Approximate values from a learned model for possibly hypothetical materials (not calculations).

We ran ML-r²SCAN and r²SCAN+rVV10 on Cs₂Rb₄Ca₆LaCl₂₁ in Pmc2₁, no. 26 and found that its electronic dielectric constant is 2.6.
We ran ML-hybrid DFT (HSE06) on TeScAlO4 in Pnma (remark: without LO-TO splitting) and found that its maximum zone-center phonon frequency (no LO-TO splitting) is 799 cm⁻¹.
We ran ML-RPBE on the (010) face of wolframite-type gallium niobate and found that its S adsorption energy (RPBE) is 1.3 eV.
We ran an ML model of a dielectric-dependent hybrid + spin-orbit coupling on PbTiO₃/K₀.₅Na₀.₅Ta₀.₂₅Nb₀.₇₅O₃ grown on GdGaO₃(001) (remark: this method failed a lab check) and found that its conduction band offset of K₀.₅Na₀.₅Ta₀.₂₅Nb₀.₇₅O₃ with respect to PbTiO₃ is -0.4 eV.
We ran ML-r²SCAN+rVV10 on Fm3̄m PbSe(100)/P4mm PbTiO₃(100) (remark: this method failed a lab check) and found that its interface separation energy is 0.8 J/m².
We ran ML-DFT (r2SCAN) on ScTi₇Cu₂₃RuAu₁₄ in P4mm, no. 99 and found that its resistivity ρ at 300 K is 31 uOhm cm.
We ran ML-DFT (r2SCAN) on the (110) face of LaY₃Sb₄O₁₂ in P4̄, no. 81 and found that its E_surf is 0.6 J/m².
We ran ML-DFT (r2SCAN) on an Os contact on H-terminated diamond(100) and found that its interfacial energy per unit area (γ_int) is 3.8 J/m².
When W5Si3 on c-BN(110) is calculated with ML-r²SCAN with HSE06 band edges (remark: this method failed a lab check), the n-type Schottky barrier is 3.0 eV.
We ran ML-r²SCAN+rVV10 on BaSr4Sn2Se11 in Ama2 and found that its predicted E_gap is 1.6 eV.
We ran an ML model of a learned potential on amorphous 47.3SrO-45.2SiO₂-7.5Ta₂O₅ (mol%) and found that its volumetric mass density is 4.3 g cm⁻³.
We ran ML-DFT (r2SCAN) on Pt10ZnAs3 in P-3m1 and found that its bulk modulus B0 is 200 GPa.
When the (133) surface of Ba2PdSn3 in Fmmm is calculated with ML-RPBE, the O adsorption energy (RPBE) is -0.5 eV.
When ZnSb2S4 in C2/m is calculated with ML-r²SCAN+rVV10, the CBM effective mass is 0.4 m_e.
We ran ML-DFT (r2SCAN) on NiPtLi₂ in P4/mmm, no. 123 and found that its E_form is -0.3 eV atom⁻¹.
We ran ML-r²SCAN+U on MgTiGeO₄ in Pnma, no. 62 and found that its bulk modulus B0 is 103 GPa.
When bilayer V2O5 is calculated with ML-r²SCAN+rVV10 (remark: this method failed a lab check), the separation work is 0.43 J/m².
We ran ML-r²SCAN+rVV10 on Ca₃Zr₃CdTe₄Se₆ in P4̄3m, no. 215 (300 K) and found that its κ_lat without phonon-isotope scattering is 1.0 W/(m K).
We ran ML-r²SCAN+rVV10 on amorphous Sb4Te92S4 (remark: a learned potential made the glass) and found that its E_form is 0.1 eV atom⁻¹.
We ran ML-BEEF-vdW on W7Mn in Pmmm and found that its predicted E_gap is 0.0 eV.
We ran ML-r²SCAN+rVV10 with HSE06 band edges on a film of CuPd(110) on Sn-terminated SrSnO₃(010) (orthorhombic perovskite structure) and found that its n-type Schottky barrier is 1.3 eV.
When BaNb3Zn12Ru4Au4 in P3m1 is calculated with ML-DFT (r2SCAN), the predicted E_gap is 0.0 eV.
We ran ML-r²SCAN on a learned potential's paths on Si hopping between interstitial positions in LaPd₃Si in P4mm, no. 99 (path: the easiest) and found that its migration barrier Em is 0.8 eV.
We ran ML-HSE06 + spin-orbit coupling on In0.4375Al0.5625As0.75Sb0.25/In0.625Al0.0625Ga0.3125As on GaSb(001) (remark: this method failed a lab check) and found that its conduction band offset of In₀.₆₂₅Al₀.₀₆₂₅Ga₀.₃₁₂₅As with respect to In₀.₄₃₇₅Al₀.₅₆₂₅As₀.₇₅Sb₀.₂₅ is -0.6 eV.